Learned estimates of DFT results for known or invented materials:

Compound & Symmetry & Method & Lattice vibrational free energy at 100 K [meV atom⁻¹] \\
\hline
Ra2HfRu2RhO12 & C2/c & ML-r²SCAN & 59.9 \\
AsSCl & Pnma & ML-r2SCAN+rVV10 & 28.7 \\
Gd2AlHgO3 & I4/mmm & ML-r²SCAN & 46.2 \\
ZrIn3Co3Te4S4 & R-3m & ML-r2SCAN+rVV10 & 22.8 \\
K4BeP2 & R-3m & ML-r2SCAN+rVV10 & 27.8 \\
Ba3GaSbO7 & I4mm & ML-r2SCAN+U & 49.9 \\
Li4HfTe4 & I-42m & ML-r2SCAN+rVV10 & 23.6 \\
Cs6O2IBr & P2/m & ML-r2SCAN+rVV10 & 3.7 \\
B27-TiB & - & ML-r²SCAN & 80.2 \\
K2As2 & Pbam & ML-r2SCAN+rVV10 & 15.6 \\
CuAlHfS4 & Imma & ML-r²SCAN & 38.0 \\
Ba3SeO2 & Immm & ML-r2SCAN+rVV10 & 19.8 \\
Ba3O(TeO3)2 & P2/c & ML-r²SCAN & 43.6 \\
In4Te3 & Pnnm & ML-r2SCAN+rVV10 & 5.7 \\
K2Rb4Mn3F18 & P63mc & ML-r2SCAN+U & 43.8 \\
Fe6Ir2C & P-3m1 & ML-r²SCAN & 40.1 \\
Cd3Ga2P4 & Pnnm & ML-r²SCAN & 30.0 \\
Ti2Ni21B6 & Fm-3m & ML-r²SCAN & 50.5 \\
Gd2SiO5 & Cm & ML-r²SCAN & 70.5 \\
NaTlOsCl6 & C2/c & ML-r2SCAN+rVV10 & 22.3 \\
ZrTiAs2 & P-6m2 & ML-r2SCAN+rVV10 & 33.3 \\
TiTlV3OF11 & Cc & ML-r2SCAN+U & 49.5 \\
MgAsGaS4 & I-4 & ML-r²SCAN & 36.3 \\
Zn3HgSe4 & P-43m & ML-r²SCAN & 18.3 \\